Surrogate-model predictions for possibly hypothetical materials (not calculations)

[ML-r2SCAN meta-GGA] TaFeGa2 [P4/mmm]: formation energy = -0.11 eV per atom
[ML-HSE06+SOC] GaSb0.9375As0.0625/Ga0.0625In0.9375P heterojunction (substrate: InP(001)) (remark: this method failed a lab check): barrier height for electrons going from GaAs0.0625Sb0.9375 to In0.9375Ga0.0625P = -0.50 eV
[ML-r2SCAN+rVV10 with HSE06 band edges] BS [R-3m], Se on S's site (remark: further charges may be stable): E(0/-) - E_VBM = 2.81 eV
[ML-HSE06 hybrid DFT] AgYS2 [Pmna]: estimated energy band gap = 2.66 eV
[ML-r2SCAN+rVV10] CaIn2P2 [P63/mmc], at T = 300 K: κL (isotopically pure) = 6.7 W/(m K)
[ML-r2SCAN on a learned potential's paths] BiGaO3 [R-3c], Bi vacancy migration, ion charge: 3, path: the easiest: activation energy for migration = 3.19 eV
[ML-r2SCAN meta-GGA] Sc3Nb gate electrode on ZrO2 (remark: a learned potential made the glass; this method failed a lab check): WF_eff = 3.59 eV
[ML-r2SCAN+U] Cr(OH)F [P212121]: hole effective mass mp* = 13.8 m_0
[ML-r2SCAN+rVV10] RbInSiO4 [P31c]: G = 22.9 GPa
[ML-r2SCAN meta-GGA] C2H12F5N6Sb [C2/m]: average linear thermal expansion coefficient at 300 K = 23.5 ppm/°C
[ML-r2SCAN+rVV10 with HSE06 band edges] F-43m AlP(110) on Pca21 ZrO2(110): barrier height for holes going from AlP to ZrO2 = 3.04 eV
[ML-r2SCAN+rVV10] a-Zn–Ga–In–O (30.4 at.% Zn, 9.7 at.% Ga, 6 at.% In and 53.9 at.% O) (remark: a learned potential made the glass): formation energy = -1.68 eV per atom
[ML-r2SCAN+rVV10] perovskite CaSnO3(001)/Si2N2O(110) stack (remark: this method failed a lab check): interfacial work of separation = 2.45 J m⁻²
[ML-r2SCAN meta-GGA] a-Bi–Ta–La–Mg–O (17.7 at.% Bi, 9.6 at.% Ta, 5.9 at.% La, 3.7 at.% Mg and 63.1 at.% O) (remark: a learned potential made the glass): static relative permittivity = 24.2
[ML-r2SCAN meta-GGA] ZnAl2GeN4 [C2/m]: formation energy = -0.88 eV per atom
[ML-r2SCAN+rVV10] Ca(111) deposited on KCl(110) (remark: this method failed a lab check): interfacial work of separation = 0.35 J m⁻²
[ML-r2SCAN meta-GGA] Mg8Ru [C2/m]: estimated energy band gap = 0.00 eV
[ML-r2SCAN meta-GGA] FeCoB metallic glass (atomic ratio Fe:Co:B = 68:12:20) (remark: a learned potential made the glass): formation energy = 0.02 eV per atom
[ML-r2SCAN, without spin-orbit coupling, over all directions] KSbS2 [C2/c]: conduction-band effective mass = 0.64 m_0
[ML-HSE06 hybrid DFT] Na3Li3Y4O9 [P2/m]: high-frequency dielectric constant = 3.15
[an ML model of a dielectric-dependent hybrid+SOC] Ag0.5K0.5TaO3/AgTaO3 heterojunction (substrate: SmScO3(001)) (remark: this method failed a lab check): barrier height for electrons going from K0.5Ag0.5TaO3 to AgTaO3 = 0.06 eV
[ML-r2SCAN+rVV10 with HSE06 band edges] Pbcn Mo2C(010) on P63/mmc MoS2(0001) (remark: this method failed a lab check): n-type Schottky barrier = 0.54 eV
[ML-r2SCAN+rVV10] a-WZrN (atomic ratio W:Zr:N = 89:6:5, mass density 3.176 g cm⁻³) (remark: a learned potential made the glass): Young's modulus = 420 GPa
[ML-r2SCAN with HSE06 band edges] NiW3O10 [Fm-3m], interstitial H atom (H_i), under the most favorable growth conditions for the defect (remark: further charges may be stable): formation energy with the Fermi level at midgap = -0.69 eV